Rough figures, taken from calculations and perturbed at random.

If approximate PBE0 is used for a complex of a magnesium-for-hafnium substitution and the fluorine interstitial in baddeleyite-type HfO$_2$ (remark: Mg_Hf–F_i(-1) can rearrange into a lower defect; Mg_Hf–F_i can rearrange into a lower defect), the resulting trap level E$_t$ − E$_v$ (-1/-3) is about 2.2 eV.
If approximate HSE06 is used for Zn on Ga's site next to interstitial H in beta-Ga2O3 (C2/m), the resulting trap level E$_t$ − E$_v$ (+1/0) is 0.58 eV.
For the trap level E$_t$ − E$_v$ (+1/0) for interstitial carbon in cubic C (Fd$\bar{3}$m, No. 227), the approximate HSE06 value is about 1.2 eV.
Checked the approximate HSE06 trap level E$_t$ − E$_v$ (+2/+1) for Al on Sn's site next to a vacancy of O in rutile SnO2 (P42/mnm) and got about 0.07 eV.
The approximate PBE0 data give the trap level E$_t$ − E$_v$ (+4/+2) for a complex of an aluminum-for-indium substitution and a carbon-for-oxygen substitution in bixbyite In$_2$O$_3$ as 2.83 eV.
System: a complex of the hafnium vacancy and the hydrogen interstitial in monoclinic ordered Hf$_{0.5}$Zr$_{0.5}$O$_2$ (Pc, No. 7, long-range-ordered alloy) (remark: the host may rearrange around v_Hf–H_i(0)); functional: approximate PBE0; trap level E$_t$ − E$_v$ (0/-1): 1.96 eV.
For a complex of a fluorine-for-oxygen substitution and the oxygen vacancy in hexagonal La$_2$O$_3$, the trap level E$_t$ − E$_v$ (+3/+2) at the approximate PBE0 level of theory is 3.7 eV.
For the hydrogen interstitial in zircon (ZrSiO$_4$), the trap level E$_t$ − E$_v$ (+1/-1) expected from approximate r2SCAN is 3.98 eV.
The value we adopt for the approximate r2SCAN trap level E$_t$ − E$_v$ (+1/-1) of a complex of a nitrogen-for-arsenic substitution and a tellurium-for-arsenic substitution in GaAs (remark: the host may rearrange around N_As–Te_As(-1); at or just beyond a band edge in HSE06) is 1.06 eV.
Approximate HSE06 predicts the trap level E$_t$ − E$_v$ (+3/+2) for C on Al's site next to a vacancy of Al in alpha-Al2O3 (R-3c) to be about 0.52 eV.
